amorphous Ge23In30Se47 by ML-r²SCAN+rVV10 (remark: a learned potential made the glass) -> energy of formation from the elements -0.3 eV per atom
tantalum yttrium oxide glass (Ta0.6Y0.4O2.1) by ML-r²SCAN+rVV10 (remark: a learned potential made the glass) -> energy of formation from the elements -3.4 eV per atom